## AuCuGaZr in F-43m
ML-DFT (r2SCAN) results
predicted band gap: 0.0 eV

## AgLaSSe in P2
ML-r2SCAN+rVV10 results
hole mass: 0.7 m_e

## CdCl3Fr in Pm-3m
ML-r2SCAN+rVV10 results
bulk modulus: 40 GPa

## Rb2Te2 in P-62m
ML-r2SCAN+rVV10 results
remark: without LO-TO splitting
highest zone-center phonon: 178 cm-1

## Bi2S3 (bismuth sulfide) in Fddd, Bi hopping between interstitial positions, ion charge: 3, path: the easiest
ML-HSE06 on a learned potential's paths results
migration barrier: 1.0 eV

## Al2BeHfN4(102) surface in I-42m
ML-DFT (r2SCAN) results
ionization potential: 4.9 eV

## Tl2Pb2Cu2GeSiO8 in P21, (010) surface, from the bulk band edges
ML-r2SCAN+U results
ionization potential: 5.1 eV

## MgO8Si2V3 in C2/c
ML-r2SCAN+U results
remark: without LO-TO splitting
highest zone-center phonon: 937 cm-1